# Machine-learning estimates for materials that may not exist

* CdMgCa2Se4 (#121), temperature: 300: ML-r²SCAN r2SCAN-BTE orientationally averaged lattice thermal conductivity at room temperature in the isotopically pure limit 2.71 W/(m·K)
* C12H16N2 (#14): ML-r²SCAN+rVV10 effective mass of holes 5.4 m0
* amorphous Ba69Ge31 oxide: ML-r²SCAN+rVV10 (remark: a learned potential made the glass) E 43.9 GPa
* W4V3Mn8MgO24 (#146): ML-r²SCAN+U formation enthalpy -2.23 eV/atom